Estimates, from a fitted model

compound | ML-estimated volume per atom [Å³]
In₆Cl₇ 29.7
BiNa₂Rb₂C₅N₆O₂ (C2/c, No. 15) 18.50
Al0.25AgB2.75O5 10.47
MgGeP2 21.9
CsGeDyS₄ (P2₁/c, No. 14) 27.5
As2H8C5P8O5 14.44
TmSb₃ 26.7
KS₂As₃O₁₂ 14.35
Mo₇B₄Hf₄ 14.11
K3Er2Cl9 29.2
TaTbNaKO₅ 14.82
PdLaSi₂ 19.33
BiLiSr₂B₄O₁₀ 11.95
AgLiSe 19.21
K4SiS4 28.1
GaLaTe₃ 31.9